# A fitted model's guesses for materials that may not exist

At the ML-r2SCAN level, Co and Mo on each other's sites in NiCo4MoS8 (R3m) (charge: 0) shows a formation energy of a close antisite pair of 1.06 eV.

At the ML-r2SCAN level, Fe and Ag on each other's sites in Fe3Ag8 (C2/m) (charge: 0) shows a formation energy of a close antisite pair of 0.09 eV.

At the ML-r2SCAN level, a pair of Fe_Co and Co_Fe antisite defects in Fe2Co3Ge (P-3m1, no. 164) (charge: 0) shows a formation energy of a close antisite pair of 0.31 eV.

At the ML-r2SCAN level, a pair of Ge_Sn and Sn_Ge antisite defects in ordered VGe0.5Sn1.5 (C222_1, no. 20) (charge: 0) shows a formation energy of a close antisite pair of 0.19 eV.

At the ML-r²SCAN+rVV10 level, a pair of Ge_In and In_Ge antisite defects in InGeS3 (P-31m, no. 162) (charge: 0) shows a formation energy of a close antisite pair of 2.23 eV.

At the ML-r2SCAN level, a pair of Mg_Au and Au_Mg antisite defects in Zr3MgAu2 (P4/mmm, no. 123) (charge: 0) shows a formation energy of a close antisite pair of 0.46 eV.

According to ML-r²SCAN+rVV10, a pair of Pd_Sb and Sb_Pd antisite defects in YPdSb2 (P4/nmm, no. 129) (charge: 0) has a formation energy of a close antisite pair of 2.07 eV.

At the ML-r2SCAN level, a pair of La_Zn and Zn_La antisite defects in La3ZnIr8 (R3m, no. 160) (charge: 0) shows a formation energy of a close antisite pair of 0.28 eV.

At the ML-r2SCAN level, a pair of Ti_Si and Si_Ti antisite defects in TiSi2 (Fddd, no. 70) (charge: 0) shows a formation energy of a close antisite pair of 3.89 eV.

According to ML-r2SCAN, a pair of Mg_Sr and Sr_Mg antisite defects in SrMgSn2O6 (Pmn2_1, no. 31) (charge: 0) has a formation energy of a close antisite pair of 1.87 eV.

According to ML-r2SCAN, a pair of La_Si and Si_La antisite defects in La2Si2O7 (P2_1/c, no. 14) (charge: 0) has a formation energy of a close antisite pair of 4.85 eV.

According to ML-r²SCAN+U, H and P on each other's sites in CoHPO4·H2O (R-3) (charge: 0) has a formation energy of a close antisite pair of 4.45 eV.